Within ML-r2SCAN+rVV10, La4YTe5 in I4/m is found to have a VLT (10 nm film) of 72 %.
Within ML-DFT-r2SCAN, FeHf2 in I4/mcm is found to have a crystallographic density Dx of 13 g/cm³.
Within ML-DFT-r2SCAN, Au2Zn5Ta3Sc6Y3 in P4/mmm is found to have an interband ε2 at 1.5 eV of 25.
CaZn3Si2O8 in P-3m1 was studied in ML-r2SCAN+SOC, where its k-linear spin-splitting coefficient of the valence band equals 0.000 eV Å.
MgAl2Pd18W3 in P4/mmm was studied in ML-DFT-r2SCAN, where its transverse contraction ratio equals 0.31.
ZrHf7C8I8 in P-1 was studied in ML-DFT-HSE06, where its n equals 2.7.
Within ML-DFT-r2SCAN, CaSrSn in P312 (at 300 K) is found to have a κL along c of 1.6 W/(m·K).
Within ML-DFT-r2SCAN, Co3Sr in R-3m is found to have a mean interband ε″ (800–2500 nm) of 29.